{"formula": "CrTaF₆", "sg": "P1̄, No. 2", "xc": "ML-r2SCAN+U", "remark": "without LO-TO splitting", "highest Γ-point phonon frequency [cm⁻¹]": 625}
{"formula": "NbHgTe₃Se", "sg": "Cmc2₁, No. 36", "xc": "ML-r2SCAN+rVV10", "remark": "without LO-TO splitting", "highest Γ-point phonon frequency [cm⁻¹]": 250}